Properties predicted by machine learning for materials that may not exist.

Compound; Space group; System; Theory; Result
V2IrPd5; Amm2; (001) surface; ML-RPBE; CH3 adsorption energy (RPBE) 0.84 eV
Pu2TeI2; R-3m; (10-11) surface; an ML model of the study of adsorption in HSE06 (starting from r2SCAN's structures); HSE06 adsorption energy of OH -1.03 eV
Zr2Tl2C(0001) surface; P-3m1; -; ML-RPBE; hydrogen adsorption energy calculated with the RPBE functional 0.37 eV
Ni4ZnSb; C2/m; (40-1) surface; an ML model of the study of adsorption in HSE06 (starting from r2SCAN's structures); adsorption energy E_ads of H at the HSE06 level -0.75 eV
TiP(10-10) surface; P6_3/mmc; -; ML-BEEF-vdW, on RPBE's structures; E_ads(H) from BEEF-vdW -0.32 eV
Cu2HgTiS4(100) surface; P-42m; -; an ML model of the study of adsorption in HSE06 (starting from r2SCAN+rVV10's structures); adsorption energy E_ads of S at the HSE06 level 0.64 eV
Ti4Fe2Cu3Si3(001) surface; Pmmn; -; ML-RPBE; hydrogen adsorption energy calculated with the RPBE functional -0.53 eV
BaSrAgAu(213) surface; Amm2; -; ML-RPBE; carbon adsorption energy calculated with the RPBE functional 3.74 eV
BaGa2O4(0001) surface; P6_322; -; ML-RPBE; chlorine adsorption energy calculated with the RPBE functional -0.48 eV
Fe7Cu2; P-3m1; (11-20) surface; ML-RPBE; hydrogen adsorption energy calculated with the RPBE functional -0.56 eV
NiPdSi2(110) surface; Pmc2_1; -; ML-r²SCAN; O adsorption energy (r2SCAN) -0.88 eV
MgAl2Se4(110) surface; I-4; -; an ML model of the study of adsorption in HSE06+D4 (starting from r2SCAN's structures); HSE06+D4 adsorption energy of hydrogen 0.86 eV
Mn3Fe9Co(12-2) surface; P1; -; an ML model of the study of adsorption in HSE06 (starting from r2SCAN's structures); adsorption energy E_ads of H at the HSE06 level -0.88 eV
SrGdO3(11-20) surface; R-3c; -; ML-RPBE; oxygen adsorption energy calculated with the RPBE functional 2.00 eV
Ca2Sn3O8; P63mc; (10-10) surface; an ML model of the study of adsorption in HSE06 (starting from r2SCAN's structures); HSE06 adsorption energy of COOH -0.25 eV
Sc4SnTe3(100) surface; I4/mmm; -; ML-RPBE; nitrogen adsorption energy calculated with the RPBE functional -0.28 eV